compound	space group	system	theory	formation energy E_f [eV]
PtNi2Nb	Pmmn	neutral Nb vacancy, Nb-rich limit	ML-r2SCAN	3.47
Y4Mn2Si6HRh4	Imma	neutral Mn vacancy, Mn-rich limit	ML-r2SCAN	1.25
Eu13Cs11P2Se3S20	Pm	neutral Eu vacancy, Eu-rich limit	ML-r2SCAN	4.89
Ga11Cr4	P-1	neutral Cr vacancy, Cr-rich limit	ML-r2SCAN	0.70